1. Ba3Bi2O5S (R-3m), Ba diffusion via vacancies, ion charge: 2, path: the easiest: ML-HSE06 on a learned potential's paths diffusion energy barrier 1.17 eV
2. Cs2SeBr6 (cesium hexabromoselenate) (Fm-3m), temp. 300 K: ML-r²SCAN+rVV10 κ_lat without phonon-isotope scattering 0.59 W/mK
3. amorphous W80Zr12Ta8 oxynitride with 6% N: ML-r²SCAN+rVV10 (remark: a learned potential made the glass) modulus of elasticity in tension 48.8 GPa
4. BeCdGe2P4 (I-4), Cd–Be antisite pair, charge: 0: ML-r2SCAN meta-GGA swap energy ΔE_swap for two nearby atoms -0.03 eV
5. CuZrSbO5 (P-1): ML-r²SCAN+rVV10 estimated bandgap 0.35 eV
6. Ba5Hf3Pa4N14 (P63mc): ML-r²SCANh static dielectric constant ε0 33.5
7. La2Ni2In (C2/c): ML-r²SCAN, quasi-harmonic to first order average linear CTE at room temperature (r2SCAN) 12.7 ppm/K
8. YF3(001)–K(110) interface: ML-r²SCAN+rVV10 (remark: this method failed a lab check) work of separation (WoS) 0.53 J m⁻²